Approximate values from a learned model (not first-principles results):

We ran ML-r2SCAN+rVV10 on the Pb (111)/TiN (001) interface (remark: this method failed a lab check) and found that its ideal work of separation is 0.90 J/m^2. When Ni(001) on HfC(110) (rock salt structure) is calculated with ML-r2SCAN+rVV10 (remark: this method failed a lab check), the ideal work of separation is 4.70 J/m^2. When the Ba (110)/Al-terminated Nb2AlC (0001) interface is calculated with ML-r2SCAN+rVV10 (remark: this method failed a lab check), the ideal work of separation is 1.63 J/m^2. We ran ML-r2SCAN+rVV10 on Ag(111) on Mo-ended MoC(0001) (tungsten carbide structure) (remark: this method failed a lab check) and found that its ideal work of separation is 2.97 J/m^2.